YMgCuNi2Ge3 (space group P-6m2), (11-21) surface by an ML model of the study of adsorption in HSE06+D4 (starting from r²SCAN's structures) → F adsorption energy (HSE06+D4) -1.77 eV
CsKFe2Si2O8 (space group P21) by ML-r2SCAN → electron effective mass 42 m0
GaO$_{1.15}$N$_{0.24}$ glass by an ML model of a learned potential → mass density 4.35 g cm⁻³
La2AgBiS5 (space group Pnma) by ML-r²SCAN+rVV10 → effective hole mass 1.27 m0
Ge/Si$_{0.21875}$Ge$_{0.75}$Sn$_{0.03125}$, strained to GaAs (001) by ML-HSE06 + SOC (remark: this method failed a lab check) → E$_{v}$(Ge) - E$_{v}$(Si$_{0.21875}$Ge$_{0.75}$Sn$_{0.03125}$) 0.13 eV
Ga$_{2}$AsP(110) contacted by ZrPt$_{3}$ by ML-r2SCAN → interfacial energy γ 0.86 J/m2
Zr$_{4}$VN$_{4}$(310) surface (space group No. 87) by ML-r2SCAN → E$_{vac}$ − E$_{F}$ 2.63 eV
CaTiTeO$_{6}$ (space group No. 149), Nd on the Ti site by ML-DD-RSH-CAM (remark: further charges may be stable; 4f levels left out) → (0/-1) defect level above the top of the valence band 2.50 eV